Rough figures, taken from calculations and perturbed at random

approximate HSE06 gives the O_i defect next to the H_i defect in polar orthorhombic HfO2 (Pca21) a binding energy evaluated at the conduction band's bottom of 0.48 eV.
approximate HSE06 predicts that C on B's site next to a vacancy of B in bulk hexagonal BN (remark: v_B can rearrange into a lower defect) has a complex binding energy, C_B(+1) + v_B(-1) → C_B–v_B(0) of 1.53 eV.
approximate HSE06 predicts that a complex of interstitial O and interstitial O in germanium has a binding energy at E_F = the valence band's top of 0.46 eV.
approximate HSE06 gives interstitial P atoms carrying total charge +3 in GaN (P63mc) (wurtzite) a migration barrier (within the (0 0 1) plane) of 1.44 eV.
approximate HSE06 gives the In_Ga-Zn_Ga complex in zinc-blende GaAs a binding energy (positive if they attract) (Fermi level at the valence band's top) of -0.03 eV.
approximate HSE06 predicts that the Be_Al-Hf_Al complex in wurtzite AlN (P63mc) (remark: at or just beyond a band edge in HSE06) has a transition level above valence band (-1/-2) of 6.18 eV.
approximate HSE06 predicts that a Ca vacancy paired with interstitial F in fluorite CaF2 (remark: v_Ca–F_i(-3) may not be converged) has a transition level for -2/-3 relative to the VBM of 2.69 eV.
approximate HSE06 predicts that Cl on C's site next to Mg on Si's site in 4H-SiC has a 0/-1 thermodynamic level (from VBM) of 3.12 eV.
approximate HSE06 gives Y replacing a Zr atom beside Ca replacing a Zr atom in monoclinic ZrO2 (remark: the host may rearrange around Ca_Zr–Y_Zr(0); the host may rearrange around Ca_Zr–Y_Zr(-1)) a 0/-1 ionization level above the VBM of 1.09 eV.
approximate HSE06 predicts that one H atom in an interstitial position and a vacancy left by a missing Ge atom on neighbouring sites in tetragonal GeO2 (remark: v_Ge–H_i can rearrange into a lower defect; v_Ge(-4) may not be converged; v_Ge can rearrange into a lower defect) has a pair binding energy for a Fermi level at the conduction band's bottom of 3.44 eV.
approximate HSE06 gives one La atom in place of a host Zr atom immediately neighbouring one Al atom in place of a host Si atom in zircon, ZrSiO4 a binding energy in the neutral charge state of 0.08 eV.
approximate HSE06 predicts that a vacant Mo site paired with the S vacancy in 2H-MoS2 (remark: a lower state of v_Mo–v_S(-1) may be missing) has a location of ε(0/-1) above the valence band edge of 0.34 eV.
approximate HSE06 gives N on O's site next to a vacancy of O in hexagonal La2O3 (remark: a level of N_O–v_O may be missing) a charge-neutral pair binding energy of 1.79 eV.
approximate HSE06 predicts that In in place of one Si atom beside substitutional Al on the Si sublattice in silicon has an association energy for Al_Si(-1) + In_Si(0) + h⁺ → Al_Si–In_Si(0) of 0.87 eV.
approximate HSE06 gives zinc at a gallium site next to zinc in place of one gallium atom in monoclinic Ga2O3 a ε(-1/-2) measured down from the conduction band edge of 2.28 eV.
approximate HSE06 gives the 1NN complex of Cl occupying one S site with the S monovacancy in zinc-blende ZnS a complex binding energy, Cl_S(+1) + v_S(0) → Cl_S–v_S(+1) of 0.25 eV.